Learned estimates of DFT results for known or invented materials (not calculations).

Q: What does ML-r²SCAN give for V$_{2}$InAg$_{3}$ (space group P$\bar{3}$m1, No. 164)?
A: The C$_{13}$ is 62 GPa.

Task: estimate the ML-r²SCAN result for Ta$_{2}$AlNi (space group P4/mmm, No. 123).
Answer: C$_{13}$ 156 GPa

Q: What does ML-r²SCAN give for Ag(O2)4 (space group R-3m)?
A: The C$_{13}$ is 13 GPa.

Task: estimate the ML-r2SCAN+U result for SrCr$_{2}$(V$_{2}$O$_{7}$)$_{2}$ (space group P$\bar{1}$, No. 2).
Answer: C$_{13}$ 44 GPa

Q: What does ML-r²SCAN give for Mo6MnIn2 (space group P-62m)?
A: The C$_{13}$ is 120 GPa.

Q: What does ML-r²SCAN give for HfAg$_{2}$ (space group P6/mmm, No. 191)?
A: The C$_{13}$ is 72 GPa.

Q: What does ML-r²SCAN give for Tb2Fe5C3 (space group P4/mbm)?
A: The C$_{13}$ is 84 GPa.

Task: estimate the ML-r²SCAN result for Sn$_{3}$C$_{2}$O (space group C2/m, No. 12).
Answer: C$_{13}$ 29 GPa

Task: estimate the ML-r²SCAN result for CaPt$_{6}$Ge$_{2}$ (space group P4/mmm, No. 123).
Answer: C$_{13}$ 144 GPa

Task: estimate the ML-r²SCAN result for Ta9Nb2 (space group C2/m).
Answer: C$_{13}$ 157 GPa

Task: estimate the ML-r²SCAN result for MgVPtAg (space group P$\bar{4}$2m, No. 111).
Answer: C$_{13}$ 102 GPa

Q: What does ML-r²SCAN give for TlH$_{2}$NbO$_{3}$ (space group Pna2$_{1}$, No. 33)?
A: The C$_{13}$ is 28 GPa.

Q: What does ML-r²SCAN give for La$_{7}$TiAlNi$_{17}$ (space group Pbcn, No. 60)?
A: The C$_{13}$ is 77 GPa.

Task: estimate the ML-r²SCAN result for Nb$_{8}$Fe$_{2}$Pd$_{2}$Au$_{13}$ (space group C2/c, No. 15).
Answer: C$_{13}$ 128 GPa

Task: estimate the ML-r²SCAN result for Pt$_{5}$InGa (space group P4/mmm, No. 123).
Answer: C$_{13}$ 171 GPa

Task: estimate the ML-r²SCAN result for V$_{3}$Co$_{6}$Si$_{4}$ (space group I4/mmm, No. 139).
Answer: C$_{13}$ 174 GPa

Q: What does ML-r²SCAN give for CsIrF$_{5}$ (space group C2/c, No. 15)?
A: The C$_{13}$ is 14 GPa.

Task: estimate the ML-r²SCAN result for MgPtAl$_{3}$ (space group P2$_{1}$/m, No. 11).
Answer: C$_{13}$ 71 GPa

Task: estimate the ML-r²SCAN result for Nd$_{3}$Pt$_{4}$Zn$_{4}$ (space group Immm, No. 71).
Answer: C$_{13}$ 92 GPa

Task: estimate the ML-r²SCAN result for HfRuCd4 (space group Immm).
Answer: C$_{13}$ 72 GPa

Task: estimate the ML-r2SCAN+rVV10 and r2SCAN result for Ge2AlSb3 (space group I-4m2).
Answer: C$_{13}$ 34 GPa

Task: estimate the ML-r²SCAN result for AgInUS$_{4}$ (space group Imma, No. 74).
Answer: C$_{13}$ 58 GPa

Q: What does ML-r²SCAN give for NdY3S6 (space group P21/m)?
A: The C$_{13}$ is 56 GPa.

Task: estimate the ML-r²SCAN result for Sn$_{8}$Ti$_{2}$Au (space group C2/m, No. 12).
Answer: C$_{13}$ 46 GPa